1. Cmmm Ta5B6(010) on Pm-3m CoAl(111), fit 4: ML-r2SCAN+rVV10 ΔΦ (Ta<sub>5</sub>B<sub>6</sub> relative to CoAl) 0.9 eV
2. FeB-type ZrGe (110) deposited on rhombohedral perovskite CsGeI<sub>3</sub> (11-20): ML-r2SCAN+rVV10 smallest cross-interface atomic separation 2.7 Å
3. Al<sub>4</sub>Br<sub>3</sub>F<sub>9</sub> (Pmn2<sub>1</sub>, orthorhombic): ML-HSE refractive index anisotropy (Δn) 0.09
4. Ga<sub>2</sub>S<sub>3</sub> (I4<sub>1</sub>md, tetragonal): ML-r2SCAN+rVV10 and r2SCAN max. thickness-mode k² 0.2 %
5. Ba2PdZn4Ga3 (P-4m2): ML-r²SCAN Debye temperature (Θ<sub>D</sub>) 219 K
6. CaWIrO6 (P-31c): ML-r²SCAN average volume per atom 13 Å³/atom
7. Mg<sub>2</sub>MoNb<sub>2</sub>O<sub>8</sub> (C2/c, monoclinic), calculated at 300 K: ML-r2SCAN+U heat-capacity-weighted mean anharmonic linewidth relative to frequency (%) 1.7
8. Hf<sub>4</sub>N<sub>2</sub>O<sub>5</sub> (P1, triclinic): ML-r2SCAN shifted to the HSE06 gap absorption threshold for vertical transitions at α = 1 μm⁻¹ 4.6 eV
9. Ac<sub>2</sub>Al<sub>2</sub>BaO<sub>9</sub>Ti (P3m1, trigonal): ML-r²SCAN longitudinal sound velocity 6.7 km s⁻¹
10. K2NiPuO6 (I4/mmm): ML-r2SCAN+U separation of the two highest valence bands in the VBM spin channel 0.16 eV
11. Cu<sub>2</sub>Pd<sub>5</sub>Sn (I4/mmm, tetragonal): ML-r²SCAN density ρ 11 g cm⁻³
12. CdNa<sub>2</sub>S<sub>4</sub>Si (I-42m, tetragonal): ML-HSE refractive index anisotropy (Δn) 0.13